{"compound": "NaCaAs", "space_group": "P-62m", "system": "neutral calcium vacancy, Ca-rich regime", "method": "ML-r2SCAN+rVV10", "ΔE_f [eV]": 3.93}
{"compound": "LaRu₂P₂", "space_group": "P-6m2", "system": "neutral lanthanum vacancy, La-rich regime", "method": "ML-r2SCAN meta-GGA", "ΔE_f [eV]": 4.01}
{"compound": "GeTi₂O₂(AsO₄)₂", "space_group": "Pm", "system": "neutral arsenic vacancy, As-rich regime", "method": "ML-r2SCAN+U", "ΔE_f [eV]": 6.52}
{"compound": "MnSb₂Ta₂O₉", "space_group": "Cmc2₁", "system": "neutral oxygen vacancy, O-rich regime", "method": "ML-r2SCAN meta-GGA", "ΔE_f [eV]": 4.10}
{"compound": "Sc₃Te₄", "space_group": "C2/m", "system": "neutral tellurium vacancy, Te-rich regime", "method": "ML-r2SCAN meta-GGA", "ΔE_f [eV]": 3.66}
{"compound": "ScZr6Co2", "space_group": "Immm", "system": "neutral Sc vacancy, Sc-rich", "method": "ML-r2SCAN meta-GGA", "ΔE_f [eV]": 2.11}
{"compound": "Ag₇NbS₆", "space_group": "P1", "system": "neutral niobium vacancy, Nb-rich regime", "method": "ML-r2SCAN meta-GGA", "ΔE_f [eV]": 5.42}
{"compound": "Li₄MgZn₃N₄", "space_group": "P-43m", "system": "neutral nitrogen vacancy, N-rich regime", "method": "ML-r2SCAN meta-GGA", "ΔE_f [eV]": 2.74}
{"compound": "La₅P₄S", "space_group": "I4/mmm", "system": "neutral sulfur vacancy, S-rich regime", "method": "ML-r2SCAN+rVV10", "ΔE_f [eV]": 5.25}
{"compound": "Co₂RuSi", "space_group": "Fdd2", "system": "neutral cobalt vacancy, Co-rich regime", "method": "ML-r2SCAN meta-GGA", "ΔE_f [eV]": 0.90}
{"compound": "Na₂ZrTeO₆", "space_group": "R3", "system": "neutral oxygen vacancy, O-rich regime", "method": "ML-r2SCAN meta-GGA", "ΔE_f [eV]": 3.03}
{"compound": "Sc₈Mn₈S₃O₂₁", "space_group": "Ibca", "system": "neutral oxygen vacancy, O-rich regime", "method": "ML-r2SCAN meta-GGA", "ΔE_f [eV]": 4.22}
{"compound": "LaMnO4", "space_group": "P21/c", "system": "neutral La vacancy, La-rich", "method": "ML-r2SCAN meta-GGA", "ΔE_f [eV]": 12.74}
{"compound": "PdCu₂Sb₂", "space_group": "P-3m1", "system": "neutral antimony vacancy, Sb-rich regime", "method": "ML-r2SCAN meta-GGA", "ΔE_f [eV]": 0.88}
{"compound": "Zr₂Mo₃Al", "space_group": "P6₃/mmc", "system": "neutral aluminum vacancy, Al-rich regime", "method": "ML-r2SCAN meta-GGA", "ΔE_f [eV]": 3.50}
{"compound": "Cs3MgB4AtO8", "space_group": "P-1", "system": "neutral B vacancy, B-rich", "method": "ML-r2SCAN meta-GGA", "ΔE_f [eV]": 7.91}
{"compound": "Nd₂AgZn₃", "space_group": "Fmmm", "system": "neutral zinc vacancy, Zn-rich regime", "method": "ML-r2SCAN meta-GGA", "ΔE_f [eV]": 1.16}
{"compound": "AgInH4", "space_group": "Pnma", "system": "neutral In vacancy, In-rich", "method": "ML-r2SCAN meta-GGA", "ΔE_f [eV]": 0.59}
{"compound": "Sc8RhZr31N40", "space_group": "P4/m", "system": "neutral N vacancy, N-rich", "method": "ML-r2SCAN meta-GGA", "ΔE_f [eV]": 0.83}
{"compound": "LiLu₄C₅", "space_group": "Immm", "system": "neutral carbon vacancy, C-rich regime", "method": "ML-r2SCAN meta-GGA", "ΔE_f [eV]": 0.75}
{"compound": "In₂BiO₂", "space_group": "I4/mmm", "system": "neutral bismuth vacancy, Bi-rich regime", "method": "ML-r2SCAN meta-GGA", "ΔE_f [eV]": 0.62}
{"compound": "WTe₂", "space_group": "P6₃/mmc", "system": "neutral tellurium vacancy, Te-rich regime", "method": "ML-r2SCAN+rVV10", "ΔE_f [eV]": 2.87}
{"compound": "K₂Mg₂BiSb", "space_group": "P4mm", "system": "neutral bismuth vacancy, Bi-rich regime", "method": "ML-r2SCAN+rVV10", "ΔE_f [eV]": 3.25}
{"compound": "Ca₃Mn₂N₄", "space_group": "C2/m", "system": "neutral nitrogen vacancy, N-rich regime", "method": "ML-r2SCAN meta-GGA", "ΔE_f [eV]": 1.58}